Surrogate-model predictions

WSi2(110) [I4/mmm] on an AgInO2(01-12) [R-3m] substrate was studied in ML-estimated r2SCAN+rVV10 (remark: this method failed a lab check: work of separation), where its work of separation equals 1.8 J/m².
P-3m1 SrMg2Bi2(10-11) on P42/mnm MgSb2O6(100) was studied in ML-estimated r2SCAN+rVV10, where its work of separation equals 1.1 J/m².
Fe3O4(100) [Fd-3m] on a Rb2Se(110) [Fm-3m] substrate was studied in ML-estimated r2SCAN+rVV10 (remark: this method failed a lab check: work of separation), where its work of separation equals 0.8 J/m².
Ta2C(0001) [P-3m1] on a CaSnO3(100) [Pnma] substrate was studied in ML-estimated r2SCAN+rVV10 (remark: this method failed a lab check: work of separation), where its work of separation equals 3.7 J/m².
Within ML-estimated r2SCAN+rVV10, Fm-3m HfC(100) on R-3c IrF3(10-11) (remark: this method failed a lab check: work of separation) is found to have a work of separation of 2.7 J/m².
Within ML-estimated r2SCAN+rVV10, I41md NbP(101) on Pm-3m Sc3InN(111) is found to have a work of separation of 3.4 J/m².
Within ML-estimated r2SCAN+rVV10, Fd-3m C(110) on Fm-3m PbF2(110) is found to have a work of separation of 0.6 J/m².
SrGa4(101) [I4/mmm] on a MnO2(100) [P4_2/mnm] substrate was studied in ML-estimated r2SCAN+rVV10 (remark: this method failed a lab check: work of separation), where its work of separation equals 2.1 J/m².
Within ML-estimated r2SCAN+rVV10, Sn(110) [I4_1/amd] on a Cd(0001) [P6_3/mmc] substrate is found to have a work of separation of 0.9 J/m².
ZrPtGe(100) [Pnma] on an YSb(100) [Fm-3m] substrate was studied in ML-estimated r2SCAN+rVV10, where its work of separation equals 1.9 J/m².
P63/mmc Zn(0001) on P3121 Te(10-10) was studied in ML-estimated r2SCAN+rVV10 (remark: this method failed a lab check: work of separation), where its work of separation equals 0.5 J/m².
Pmmn Cu3Ge(100) on R-3c LaAlO3(0001) was studied in ML-estimated r2SCAN+rVV10 (remark: this method failed a lab check: work of separation), where its work of separation equals 0.8 J/m².
NdAlO3(0001) [R-3c] on an InSe(0001) [P-6m2] substrate was studied in ML-estimated r2SCAN+rVV10, where its work of separation equals 0.4 J/m².
Within ML-estimated r2SCAN+rVV10, Cmcm YSi(010) on Fm-3m Mg2Ge(111) (remark: this method failed a lab check: work of separation) is found to have a work of separation of 1.4 J/m².
Tc(10-10) [P6_3/mmc] on an AlN(11-20) [P6_3mc] substrate was studied in ML-estimated r2SCAN+rVV10 (remark: this method failed a lab check: work of separation), where its work of separation equals 2.5 J/m².
Within ML-estimated r2SCAN+rVV10, ZrSe3(001) [P2_1/m] on a BaCO3(101) [Pnma] substrate is found to have a work of separation of 0.3 J/m².
the Sr(001)/LiF(110) interface was studied in ML-estimated r2SCAN+rVV10 (remark: this method failed a lab check: a work of adhesion's change between two substrates), where its work of separation equals 0.5 J/m².
Within ML-estimated r2SCAN+rVV10, PtSb(10-10) [P6_3/mmc] on a TaB(010) [Cmcm] substrate is found to have a work of separation of 3.4 J/m².
Within ML-estimated r2SCAN+rVV10, the Al3Sc(111)/NaF(110) interface (remark: this method failed a lab check: a work of adhesion's change between two substrates) is found to have a work of separation of 0.7 J/m².
Ca(001) on TaB(101) (CrB structure) was studied in ML-estimated r2SCAN+rVV10 (remark: this method has passed no lab check, and failed one on pairs that react), where its work of separation equals 2.2 J/m².
Within ML-estimated r2SCAN+rVV10, the Rh(001)/PdSi(111) interface (remark: this method has passed no lab check, and failed one on pairs that react) is found to have a work of separation of 4.4 J/m².
NdS(100) [Fm-3m] on a TiRu(110) [Pm-3m] substrate was studied in ML-estimated r2SCAN+rVV10, where its work of separation equals 2.1 J/m².
Within ML-estimated r2SCAN+rVV10, Fm-3m BaSe(100) on P4/nmm NdOCl(001) is found to have a work of separation of 0.3 J/m².
AlN(10-10) [P6_3mc] on a GaTe(20-1) [C2/m] substrate was studied in ML-estimated r2SCAN+rVV10, where its work of separation equals 0.4 J/m².